Machine-learning estimates, not calculations

{"formula": "YOF(0001) covered by W(110)", "xc": "estimated r²SCAN+rVV10", "remark": "this method failed a lab check: a work of adhesion's change between two substrates", "work of separation [J/m²]": 0.64}
{"formula": "PdGa(110) grown on LaPt2(110)", "xc": "estimated r²SCAN+rVV10", "work of separation [J/m²]": 2.58}